All results below come from a machine-learned surrogate that estimates what the named method would give; none is a calculation or measurement. Some random noise has been added.

The work of separation (relaxed separated slabs minus the joined interface, per unit area, with the impurity on its preferred side) for the interface between copper(001) and 4H-type silicon carbide (112̄0) containing a sheet density of 6.5e14 Mn atoms per cm² (remark: not checked against measurements), according to estimated r²SCAN, is 2.7 J/m^2.
Applied to lead(111) deposited over a sheet density of 1.3e15 H atoms per cm² on molybdenum disilicide (001) (remark: not checked against measurements), estimated r²SCAN gives the relaxed film-substrate work of separation as 0.2 J/m^2.
With estimated r²SCAN, the relaxed separation work (lower of the values for leaving the impurity on the film or on the substrate) for baddeleyite-type hafnium oxide (001) covered first with an amount of B equivalent to 0.64 ML and then with tantalum(110) (remark: not checked against measurements) is 1.38 J/m^2.
We consider the silver(111)-on-baddeleyite-type hafnium oxide (111) interface carrying 1.0e15 atoms/cm² of C (remark: this method failed a lab check: a work of adhesion's change between two substrates), for which the estimated r2SCAN+rVV10 relaxed work of separation (impurity left on the energetically preferred surface) is about 0.7 J/m^2.
Question: For a layer of cerium(111) on a substrate of zirconium carbide (001) with 13.6 atoms of N per square nanometre sandwiched between them (remark: this method has passed no lab check, and failed one on pairs that react), what is the work of adhesion (energy per area to part the interface into relaxed surfaces, leaving the impurity where the energy is lower) in estimated r2SCAN+rVV10? Answer: 1.4 J/m^2.
Question: For bismuth(0001)/nickel germanide (011) with S at 7.0 atoms per nm² between film and substrate (remark: not checked against measurements), what is the impurity-modified work of separation in estimated r²SCAN? Answer: about 0.19 J/m^2.
[estimated r2SCAN+rVV10] The work of separation (relaxed separated slabs minus the joined interface, per unit area, with the impurity on its preferred side) for the titanium aluminide (101)-on-nickel germanide (111) interface carrying 2/3 ML of C (remark: this method has passed no lab check, and failed one on pairs that react) is 2.19 J/m^2.
Our estimated r2SCAN+rVV10 estimate of the relaxed work of separation (cost per unit area of detaching the film, with the impurity on the more favourable face) for the palladium(001)/corundum-type alumina(112̄0) junction incorporating an amount of Zr equivalent to 3/4 ML (remark: this method failed a lab check: a work of adhesion's change between two substrates) is 2.6 J/m^2.
This section concerns the interface between molybdenum(110) and platinum silicide (111) containing Cl at a dose of 6.8e14 cm^-2 (remark: not checked against measurements), whose relaxed work of separation in estimated r²SCAN is about 0.0 J/m^2.
